Machine-learning estimates, not calculations

At the ML-r2SCAN+rVV10 level, tetragonal Ba2PbO4 (001) deposited on cubic AgSbF6 (100) shows an ideal work of separation of 0.97 J m⁻².
According to ML-r2SCAN+rVV10, tetragonal WB (001) deposited on monoclinic ZrTe3 (001) has an ideal work of separation of 0.91 J m⁻².
At the ML-r2SCAN+rVV10 level, cubic Pd3Sn (111) deposited on tetragonal CuInS2 (103) (remark: this method failed a lab check: work of separation) shows an ideal work of separation of 1.57 J m⁻².
According to ML-r2SCAN+rVV10, cubic Ir (100) deposited on cubic Na2Se (110) (remark: this method failed a lab check: work of separation) has an ideal work of separation of 1.44 J m⁻².
According to ML-r2SCAN+rVV10, NaCl-type InTe (111) deposited on cubic TiN (100) has an ideal work of separation of 0.77 J m⁻².
At the ML-r2SCAN+rVV10 level, Pca21 HfO2(210) on C2/m Ga4GeO8(001) shows an ideal work of separation of 1.54 J m⁻².
According to ML-r2SCAN+rVV10, β-Co (100) deposited on L12 ThRh3 (100) has an ideal work of separation of 4.77 J m⁻².
According to ML-r2SCAN+rVV10, hexagonal TaSi2 (0001) deposited on tetragonal Cu2S (101) (remark: this method failed a lab check: work of separation) has an ideal work of separation of 2 J m⁻².